neodymium zinc platinum selenide (Nd4ZnPt2Se11) in I4/mmm, (103) surface by ML-r2SCAN → energy of adsorption of CO (r²SCAN meta-GGA) -1.0 eV
Hf (hafnium metal) in P63/mmc, dilute limit of Sb doping by ML-r2SCAN → heat of solution with respect to the pure elemental solute -0.9 eV
GaAlAs2 in Pmm2, (110) surface by ML-r2SCAN → valence band maximum below the vacuum level 5.4 eV
Tl2O (dithallium oxide) in P63/mmc, (10-12) surface by ML-r2SCAN+rVV10 → γ_surf 0.3 J/m2
Ge3Se7(001) surface in P1, from the bulk band edges by ML-HSE06 → valence band maximum below the vacuum level 6.1 eV
Sb2S3 (diantimony trisulfide) in R-3 by ML-r2SCAN (remark: without LO-TO splitting) → highest-frequency Γ mode without LO–TO splitting 338 1/cm
a-(GeO2)0.704(Sc2O3)0.235(TiO2)0.062 by ML-r2SCAN (remark: a learned potential made the glass) → formation energy per atom (ΔE_f) -2.7 eV/atom
magnesium iridium silicide (MgIrSi) in Pnma, (201) surface by ML-r2SCAN → vacuum work function 4.0 eV
MnO16Po7 in C2 by ML-r2SCAN → static relative permittivity 41
SrGe/ZnTe(110) by ML-r2SCAN with HSE06 band edges (remark: this method failed a lab check) → barrier height Φ_Bn 0.6 eV
crystalline PtN deposited on a-HfO2 by ML-r2SCAN (remark: a learned potential made the glass) → unrelaxed interfacial separation energy per unit area 1.8 J/m2
SiO2 (silicon(IV) oxide) in P3221, nitrogen substitutional on oxygen (N_{O}) by ML-r2SCAN (remark: further charges may be stable) → (+1/0) thermodynamic transition level above the valence band edge 1.2 eV
MgFe4O7 in P21/m by ML-r2SCAN (remark: without LO-TO splitting) → highest-frequency Γ mode without LO–TO splitting 741 1/cm
sodium zirconium ruthenium oxide (Na2ZrRuO6) in Fm-3m, (211) surface by ML-PBEsol → vacuum work function 5.6 eV
BeCu/β-Ga2O3(-201) by ML-r2SCAN with HSE06 band edges (remark: this method failed a lab check) → barrier height Φ_Bn -0.3 eV
a-Ba0.6Si0.4O1.2N0.13 in contact with 1L-WS2 by ML-r2SCAN with hybrid band edges (remark: a learned potential made the glass; this method failed a lab check) → conduction band offset (barrier for electrons) 3.1 eV